These calculated values have been blurred a little, so none is exact

monoclinic HfO2 (space group P21/c), Ti on Hf's site next to interstitial O / approximate hybrid DFT (HSE06) / E_b (Ti_Hf′′ + Oᵢ′′ -> (Ti_Hf-Oᵢ)′′′′, > 0 is attractive) -0.52 eV
wurtzite gallium nitride (space group P6₃mc), F_N-Si_Ga / approximate hybrid DFT (HSE06) / (3+/+) transition level below the conduction band 1.19 eV